Task: estimate the ML-r2SCAN result for HfO2 with a Ti3Pb overlayer (remark: a learned potential made the glass).
Answer: unrelaxed W_sep 2.26 J/m^2

Task: estimate the ML-r2SCAN result for HfO2 with a Tl3Al overlayer (remark: a learned potential made the glass).
Answer: unrelaxed W_sep 0.80 J/m^2

Task: estimate the ML-r2SCAN result for Rh3Au on amorphous SiO2 (remark: a learned potential made the glass).
Answer: unrelaxed W_sep 0.26 J/m^2

Q: What does ML-r2SCAN give for Mg3Lu on amorphous Al2O3 (remark: a learned potential made the glass)?
A: The unrelaxed W_sep is 2.03 J/m^2.

Task: estimate the ML-r2SCAN result for ZrO2 with a TiCa overlayer (remark: a learned potential made the glass).
Answer: unrelaxed W_sep 3.70 J/m^2

Task: estimate the ML-r2SCAN result for HfSiO4 with a Pt3W overlayer (remark: a learned potential made the glass).
Answer: unrelaxed W_sep 0.89 J/m^2

Task: estimate the ML-r2SCAN result for HfSiO4 with a crystalline TaNbC2 overlayer (remark: a learned potential made the glass).
Answer: unrelaxed W_sep 1.18 J/m^2

Q: What does ML-r2SCAN give for Al2O3 with a crystalline W3TaC4 overlayer (remark: a learned potential made the glass)?
A: The unrelaxed W_sep is 1.25 J/m^2.